ML-DFT-r2SCAN predicts that Pd5TiRh6 (Cmmm, orthorhombic) has a plasma frequency of 4.99 eV.
ML-DFT-r2SCAN gives Ca3Cu2Ga9 (I-43m, cubic) a plasma frequency of 4.14 eV.
ML-DFT-r2SCAN predicts that ScMgAuSn (C2/m, monoclinic) has a plasma frequency of 3.99 eV.
ML-DFT-r2SCAN gives Sr3Cu2Re4Sn2Pt23 (C2/m, monoclinic) a plasma frequency of 2.37 eV.
ML-DFT-r2SCAN predicts that CuZnGe (I4/mmm, tetragonal) has a plasma frequency of 7.48 eV.
ML-DFT-r2SCAN gives Sc3MgCd4 (P4/mmm, tetragonal) a plasma frequency of 4.03 eV.
ML-DFT-r2SCAN predicts that Ba6Zn2In (Immm, orthorhombic) has a plasma frequency of 1.52 eV.
ML-DFT-r2SCAN predicts that Sc6Co5Ga (Immm) has a plasma frequency of 3.48 eV.
ML-DFT-r2SCAN predicts that Mg11Cu4F9 (R3c, rhombohedral) has a plasma frequency of 3.15 eV.
ML-DFT-r2SCAN predicts that Y2Mg2Zn4RhAu (F-43m) has a plasma frequency of 4.04 eV.
ML-DFT-r2SCAN predicts that ordered SrIn0.75Ga0.25 (Pmma, orthorhombic) has a plasma frequency of 3.87 eV.
ML-DFT-r2SCAN predicts that CaCuRh2Ge2 (P4mm, tetragonal) has a plasma frequency of 4.00 eV.
ML-DFT-r2SCAN predicts that Fe3Co (Pmmn, orthorhombic) has a plasma frequency of 5.69 eV.
ML-DFT-r2SCAN predicts that Ca3MgGe2Sb2Au6 (P4/mmm, tetragonal) has a plasma frequency of 4.54 eV.
ML-DFT-r2SCAN gives Mn6Pt2N (P-4m2, tetragonal) a plasma frequency of 2.56 eV.
ML-DFT-r2SCAN gives SrRuPtB2 (I-4m2, tetragonal) a plasma frequency of 2.15 eV.